Approximate values from a learned model for materials that may not exist

We ran ML-r2SCAN+rVV10 on LaCdPSe (P3m1) and found that its conduction-band effective mass is 0.69 m₀.
We ran ML-r2SCAN+rVV10 on lanthanum trichloride (P6_3/m) and found that its conduction-band effective mass is 21.3 m₀.
When KIn2Co2Se5 (P-1) is calculated with ML-DFT (r2SCAN), the conduction-band effective mass is 3.2 m₀.
When Ba2Zn2SbAsF2 (P4mm) is calculated with ML-DFT (r2SCAN), the conduction-band effective mass is 0.217 m₀.
When Ca2YGaAg2Te6 (P2/c) is calculated with ML-r2SCAN+rVV10, the conduction-band effective mass is 0.33 m₀.
When Cs2NbSCl5 (I4mm) is calculated with ML-r2SCAN+rVV10, the conduction-band effective mass is 2.41 m₀.
When ZnPdGa4S8 (P-4) is calculated with ML-DFT (r2SCAN), the conduction-band effective mass is 2.9 m₀.
We ran ML-r2SCAN+rVV10 on Pb2CoI6 (P-31m) and found that its conduction-band effective mass is 8.2 m₀.